Every entry in this file is a machine-learned estimate of what the listed functional would return, not a calculated or measured result. Some random noise has been added.

Property: relaxed separation work (lower of the values for leaving the impurity on the film or on the substrate); system: Au(111) on Ti-ended Ti2SC(0001) (211 MAX structure) with S at an areal density of 6.5 nm^-2 between them (remark: not checked against measurements); ML-estimated r2SCAN value: about 0.4 J/m².
ML-estimated HSE06 overall cluster binding energy (all species neutral, positive when more stable than the fully separated parts) for a single Te3BeV defect in Ge: 7.8 eV.
Turning to CuAu(101)/tugarinovite-type MoO2(-101) with Cr at 7.4 atoms per nm² between film and substrate (remark: this method has passed no lab check, and failed one on pairs that react), the ML-estimated r2SCAN+rVV10 interfacial work of separation (both surfaces relaxed, impurity retained by the one that binds it more strongly) amounts to 2.0 J/m².
Checked the ML-estimated HSE06 neutral complex binding energy for SiGe, ordered as zinc blende (the real alloy is random) containing Fe occupying one Ge site and Mn at a site normally held by Si as nearest neighbours and got about 1.4 eV.
At the ML-estimated HSE06 level, the binding energy for the Cl_i defect in the first coordination shell of a single As atom replacing Se in zinc-blende ZnSe (remark: all defects neutral) is 1.7 eV.
Result for zinc-blende ZnSe with Zr on the Zn sublattice sitting right next to Sb occupying one Se site, ML-estimated HSE06 level, binding energy (cost of moving the two defects far apart, all species neutral): about 2.8 eV.
Note on the Nb_i defect at the interface between Re and Si(110) (remark: an idealized interface): segregation energy with ML-estimated r2SCAN is -2.4 eV.
The short answer is that the ML-estimated HSE06 pair binding energy (neutral charge states, negative if unbound) for a complex of substitutional O on the Ge site and the Pd interstitial at nearest-neighbour separation in SiGe, ordered as zinc blende (the real alloy is random) is 2.1 eV.
The short answer is that the ML-estimated HSE06 binding energy (drop in energy from two distant neutral defects to one neutral pair) for one H atom in an interstitial position immediately neighbouring Ag at a site normally held by Ge in germanium is 1.4 eV.
The ML-estimated r2SCAN result for the segregation energy per atom (most stable interface position minus a position inside the semiconductor) of the In-on-Si substitution at the SiGe(001) face beneath a layer of YGa2 (remark: an idealized interface) is -1.10 eV.
System: Si containing an extra Au atom between lattice sites attached to a vacancy whose nearest neighbours include one Te; functional: ML-estimated HSE06; incremental binding energy (separate cluster and interstitial minus the combined complex, all neutral): 4.6 eV.
The ML-estimated HSE06 result for the neutral-pair binding energy (positive when the pair is more stable than its separate neutral parts) of a defect pair in SiGe (F-43m) with an extra H atom between lattice sites next to a single Ag atom replacing Si is 1.41 eV.
At the ML-estimated r2SCAN+rVV10 level, the work of adhesion (energy per area to part the interface into relaxed surfaces, leaving the impurity where the energy is lower) for an overlayer of Sn(100) on Li2O(111) (antifluorite structure) with B impurities at 5.1e14 cm⁻² at the buried interface (remark: this method failed a lab check: a work of adhesion's change between two substrates) is 0.63 J/m².
Result for the Na_i defect and one Li atom in place of a host W atom side by side in bulk 2H-WS2, ML-estimated HSE06 level, pair stabilization energy (energy saved by combining two neutral defects into a neutral complex): 1.53 eV.
